Properties predicted by machine learning for possibly hypothetical materials (not simulated directly):

ML-DFT-HSE06 predicts that Si2In2Te3Se (space group C2) has a predicted lowest direct bandgap of 1.3 eV.
ML-DFT-r2SCAN gives the bismuth scandium gallium oxide Bi2ScGaO6 (space group P21/c, No. 14) a predicted lowest direct bandgap of 3.3 eV.
ML-DFT-HSE06 gives ClCu4I3 (space group I-4, No. 82) a predicted lowest direct bandgap of 2.7 eV.
ML-DFT-HSE06 gives Ag2Cl4F2Pu (space group C2/m, No. 12) a predicted lowest direct bandgap of 2.2 eV.
ML-DFT-HSE06 gives the rubidium tin fluoride RbSn2F11 (space group I4/mcm, No. 140) a predicted lowest direct bandgap of 5.7 eV.
ML-r2SCAN+rVV10 predicts that Ag2AsGaNpRb3Se8 (space group P-1, No. 2) has a predicted lowest direct bandgap of 1.1 eV.
ML-r2SCAN+rVV10 predicts that SrMnO2Cl (space group P2/m) has a predicted lowest direct bandgap of 2.3 eV.
ML-DFT-r2SCAN predicts that the zinc gallium oxide Zn4Ga2O7 (space group P63/mmc, No. 194) has a predicted lowest direct bandgap of 1.5 eV.
ML-DFT-HSE06 gives the cesium lithium titanium selenide CsLiTiSe3 (space group C2/c, No. 15) a predicted lowest direct bandgap of 1.7 eV.
ML-r2SCAN+U+rVV10 gives titanyl nitrate (space group Cmc21, No. 36) a predicted lowest direct bandgap of 2.8 eV.
ML-r2SCAN+U+rVV10 predicts that Br5ClMoTl2 (space group Fmm2, No. 42) has a predicted lowest direct bandgap of 0.8 eV.
ML-DFT-r2SCAN gives the radium lanthanum ruthenium oxide Ra2LaRuO6 (space group C2/m, No. 12) a predicted lowest direct bandgap of 1.3 eV.